Machine-learning estimates, not calculations

β-Ga2O3, Ge_Ga substitution next to tellurium in place of one oxygen atom by surrogate HSE06 => binding energy evaluated at the conduction band's bottom 0.01 eV
diamond-cubic Ge (Fd-3m), Bi_Ge-C_i complex by ML-estimated HSE06 => complex binding energy, Bi_Ge(+1) + C_i(-1) + e⁻ → Bi_Ge–C_i(-1) 0.73 eV
Si (Fd-3m), Co migration by the interstitial mechanism, diamond-cubic, charge -1 by estimated r2SCAN => diffusion barrier 0.33 eV
HfSiO4 (I41/amd), Re_int carrying total charge +3, zircon-type by surrogate r2SCAN => rate-limiting migration barrier 1.37 eV
zinc-blende GaSb, O-on-Sb substitution as a nearest neighbour of a single Sb interstitial by surrogate HSE06 (remark: shallow levels aren't counted) => transition level above valence band (+1/0) 0 eV
bulk hexagonal BN, Se replacing a N atom paired with a Sr_B substitution by surrogate HSE06 => binding energy (positive if they attract) (Se_N(0) + Sr_B(-1) → Se_N–Sr_B(-1)) 2.62 eV
β-Si3N4 (P63/m), substitutional Cd on the Si site in the first coordination shell of the Sn_Si substitutional defect by surrogate HSE06 => binding energy when E_F lies at the conduction band's bottom -1.47 eV
baddeleyite-type HfO2, substitutional As on the Hf site immediately neighbouring the V_Hf defect by estimated HSE06 => binding energy (positive if they attract) (As_Hf(+1) + v_Hf(-1) → As_Hf–v_Hf(0)) 0.93 eV